Within ML-r²SCAN+rVV10, PbSe(100) [Fm-3m] with a VB2(10-11) [P6/mmm] overlayer (remark: this method failed a lab check) is found to have a W_sep of 0.95 J m-2.
GeTe(11-20) [R3m] with an As2Se3(010) [P21/c] overlayer was studied in ML-r²SCAN+rVV10 (remark: this method failed a lab check), where its W_sep equals 0.33 J m-2.
GaAs(110) [F-43m] with a BiTi8O7(010) [Cmmm] overlayer was studied in ML-r²SCAN+rVV10 (remark: this method failed a lab check), where its W_sep equals 1.03 J m-2.
Within ML-r²SCAN+rVV10, ZnSiAs2(101) [I-42d] with a NiF2(100) [P42/mnm] overlayer, coincidence cell 2 (remark: this method failed a lab check) is found to have a W_sep of 0.59 J m-2.
Rh2S3(100) [Pbcn] with a Dy2O3(110) [Ia-3] overlayer was studied in ML-r²SCAN+rVV10 (remark: this method failed a lab check), where its W_sep equals 1.17 J m-2.
Within ML-r²SCAN+rVV10, TiC(100) [Fm-3m] with an AlP(110) [F-43m] overlayer (remark: this method failed a lab check) is found to have a W_sep of 1.30 J m-2.
TiAl3(001) [I4/mmm] with a NiSb2(101) [Pnnm] overlayer was studied in ML-r²SCAN+rVV10 (remark: this method failed a lab check), where its W_sep equals 2.41 J m-2.
BaS(100) [Fm-3m] with an InTaO4(010) [P2/c] overlayer was studied in ML-r²SCAN+rVV10 (remark: this method failed a lab check), where its W_sep equals 0.84 J m-2.
Pm-3m TiRu(111) on F-43m ZnS(111)A was studied in ML-r²SCAN+rVV10 (remark: this method failed a lab check), where its W_sep equals 2.49 J m-2.
Within ML-r²SCAN+rVV10, ScAl3C3(0001) [P63/mmc] with a Cu(100) [Fm-3m] overlayer (remark: this method failed a lab check) is found to have a W_sep of 1.84 J m-2.
HfN(100) [Fm-3m] with a NbRh3(110) [Pm-3m] overlayer was studied in ML-r²SCAN+rVV10 (remark: this method failed a lab check), where its W_sep equals 3.58 J m-2.
Within ML-r²SCAN+rVV10, AuSn(0001) [P63/mmc] with a Ge(100) [Fd-3m] overlayer (remark: this method failed a lab check) is found to have a W_sep of 1.84 J m-2.
Within ML-r²SCAN+rVV10, TiAl3(112) [I4/mmm] with a ZrTe(10-10) [P-6m2] overlayer (remark: this method failed a lab check) is found to have a W_sep of 1.13 J m-2.
PbBr2(100) [Pnma] with a Pt3Si(10-1) [C2/m] overlayer was studied in ML-r²SCAN+rVV10 (remark: this method failed a lab check), where its W_sep equals 0.69 J m-2.
BaTiO3(100) [Amm2] with a HfS2(0001) [P-3m1] overlayer was studied in ML-r²SCAN+rVV10 (remark: this method failed a lab check), where its W_sep equals 0.45 J m-2.
ZnO(11-20) [P63mc] with an Ag3Sn(001) [Pmmn] overlayer was studied in ML-r²SCAN+rVV10 (remark: this method failed a lab check), where its W_sep equals 1.01 J m-2.
GeO(100) [Pnma] with a Cu2ZnSiTe4(103) [I-42m] overlayer was studied in ML-r²SCAN+rVV10 (remark: this method failed a lab check), where its W_sep equals 0.29 J m-2.
Within ML-r²SCAN+rVV10, Fm-3m Mg2Sn(111) on C2/m In2Si2O7(110) (remark: this method failed a lab check) is found to have a W_sep of 1.32 J m-2.
Within ML-r²SCAN+rVV10, SrTiO3(110) [Pm-3m] with a Ca2Ta2O7(110) [Fd-3m] overlayer (remark: this method failed a lab check) is found to have a W_sep of 0.99 J m-2.
Within ML-r²SCAN+rVV10, ZrN(100) [Fm-3m] with a NaN3(01-12) [R-3m] overlayer (remark: this method failed a lab check) is found to have a W_sep of 0.76 J m-2.
Fm-3m CeO2(111) on Cmcm YGe3(010) was studied in ML-r²SCAN+rVV10 (remark: this method failed a lab check), where its W_sep equals 2.56 J m-2.
ZrO2(100) [P42/nmc] with an Al(100) [Fm-3m] overlayer, coincidence cell 2 was studied in ML-r²SCAN+rVV10 (remark: this method failed a lab check), where its W_sep equals 1.18 J m-2.
Within ML-r²SCAN+rVV10, ZnSnAs2(101) [I-42d] with a WTe2(001) [Pmn21] overlayer (remark: this method failed a lab check) is found to have a W_sep of 0.26 J m-2.
Hf5Si3(10-11) [P63/mcm] with a Ta2N(11-2-1) [P-31m] overlayer was studied in ML-r²SCAN+rVV10 (remark: this method failed a lab check), where its W_sep equals 4.02 J m-2.